Surrogate-model predictions

Q: What does ML-estimated r2SCAN+rVV10 give for I4/mmm Sr2ZnN2(110) on I-42d ZnSnP2(101)?
A: The work of separation is 1.54 J/m².

Q: What does ML-estimated r2SCAN+rVV10 give for the YPt3(100)/Pt2Si(100) interface?
A: The work of separation is 3.51 J/m².

Task: estimate the ML-estimated r2SCAN+rVV10 result for the TiGa3(112)/Sr3P2O8(01-15) interface (remark: this method failed a lab check: work of separation).
Answer: work of separation 0.99 J/m²

Q: What does ML-estimated r2SCAN+rVV10 give for the SmRh(100)/Ti3AlN(111) interface?
A: The work of separation is 4.3 J/m².

Task: estimate the ML-estimated r2SCAN+rVV10 result for the BaAl2O4(0001)/ScAlN2(100) [wurtzite (11-20)] interface.
Answer: work of separation 2.29 J/m²

Task: estimate the ML-estimated r2SCAN+rVV10 result for the SrAg5(0001)/MoN(11-20) interface.
Answer: work of separation 2.53 J/m²

Q: What does ML-estimated r2SCAN+rVV10 give for P63/mmc Be(0001) on P6/mmm CoSn(0001)?
A: The work of separation is 3.86 J/m².

Q: What does ML-estimated r2SCAN+rVV10 give for Cmcm ZrGe2(010) on P42/nmc ZrO2(100) (remark: this method failed a lab check: work of separation)?
A: The work of separation is 1.51 J/m².

Task: estimate the ML-estimated r2SCAN+rVV10 result for the ZrS(001)/K(100) interface.
Answer: work of separation 0.4 J/m²

Task: estimate the ML-estimated r2SCAN+rVV10 result for Fe(110)/LaGaO3(010) (remark: this method failed a lab check: a work of adhesion's change between two substrates).
Answer: work of separation 2.29 J/m²

Task: estimate the ML-estimated r2SCAN+rVV10 result for Fd-3m SrPd2(100) on P42/nmc HfO2(001) (remark: this method failed a lab check: work of separation).
Answer: work of separation 1.25 J/m²

Task: estimate the ML-estimated r2SCAN+rVV10 result for the Cu(110)/cubic C(111) interface (remark: this method failed a lab check: work of separation).
Answer: work of separation 3.37 J/m²